Calculated results with some random noise added

wurtzite AlN, nearest-neighbor pair of titanium substituting for aluminum and beryllium substituting for aluminum; approximate HSE06; (0/-1) level measured from the valence band maximum: 3.92 eV
monoclinic HfO2 [P21/c], N_O substitution paired with a Ti atom occupying a Hf site; approximate HSE06 (remark: the host may rearrange around N_O–Ti_Hf(+5); N_O(+5) may not be converged); charge-conserving binding energy for N_O(+5) + Ti_Hf(0) → N_O–Ti_Hf(+5): 0.92 eV
α-Al2O3, Ge on Al's site next to a vacancy of O; approximate HSE06 (remark: Ge_Al–v_O can rearrange into a lower defect); transition level for +3/+1 relative to the VBM: 2.13 eV
GeO2, Cu_i, q = +2, α-quartz, unpaired electrons: 1; approximate r2SCAN; migration enthalpy (along [0 0 1]): 0.42 eV